According to ML-r²SCAN, SrLaAgGe3 [Fmmm] has a Young's modulus of 100 GPa. At the ML-r²SCAN level, Ca3BeO4 [P42/nmc] shows a Young's modulus of 183 GPa. According to ML-r2SCAN+rVV10, Fe₂Ge₂O₇ [Fd3̄m] has a Young's modulus of 313 GPa. According to ML-r2SCAN+rVV10, MnSn₃Ge₈Te₁₂ [Cm] has a Young's modulus of 59 GPa. According to ML-r2SCAN+U, TeGaBiO6 [P42nm] has a Young's modulus of 184 GPa. At the ML-r2SCAN+rVV10 level, barium tin mercury selenide (Ba₂Sn₄Hg₃Se₇) [Im3̄m] shows a Young's modulus of 43.6 GPa. At the ML-r²SCAN level, titanium cobalt phosphide (TiCo₂P₂) [I4/mmm] shows a Young's modulus of 273 GPa. According to ML-PBEsol, Ti₆Nb₂SbAs₆O₃ [Cm] has a Young's modulus of 134 GPa. At the ML-r²SCAN level, C₅NbRu₄ [P4/mmm] shows a Young's modulus of 428 GPa. According to ML-r²SCAN, calcium cobalt germanide (CaCoGe) [Pnma] has a Young's modulus of 110 GPa. According to ML-r2SCAN+U, BaLaV2O5 [P4/nmm] has a Young's modulus of 215 GPa. According to ML-r2SCAN+rVV10, europium bromide (EuBr₂) [Pnma] has a Young's modulus of 36.6 GPa. At the ML-r2SCAN+rVV10 level, sodium strontium actinium sulfide (NaSr₂AcS₄) [P2/m] shows a Young's modulus of 74 GPa. At the ML-r²SCAN level, TaAg₆NO₈ [P3m1] shows a Young's modulus of 41.5 GPa. At the ML-r²SCAN level, TiTa4N10 [P4/mmm] shows a Young's modulus of 208 GPa. At the ML-r²SCAN level, the Al-Ga-Sn-Mo compound AlGa₁₀Sn₈Mo [I4̄] shows a Young's modulus of 66 GPa. At the ML-r2SCAN+rVV10 level, indium titanium fluoride (In₂TiF₆) [Cm] shows a Young's modulus of 30.8 GPa. According to ML-r2SCAN+rVV10, Sr3CuAu2 [Cmcm] has a Young's modulus of 45.3 GPa. At the ML-r²SCAN level, CuSi2BAs4 [I-4] shows a Young's modulus of 164 GPa. At the ML-PBEsol level, magnesium cobalt tin germanide (Mg₁₆Co₁₅SnGe₁₆) [I4̄2m] shows a Young's modulus of 129 GPa. At the ML-r²SCAN level, the Mg-Zr-Pd compound MgZr₄Pd [Pmma] shows a Young's modulus of 87 GPa. At the ML-r²SCAN level, aluminum gallium technetium germanide (Al₃Ga₂Tc₄Ge₂) [Cmmm] shows a Young's modulus of 228 GPa. According to ML-r²SCAN, CsAgMg2O3 [Ama2] has a Young's modulus of 77 GPa. At the ML-r²SCAN level, ScHfCN [P4/mmm] shows a Young's modulus of 438 GPa.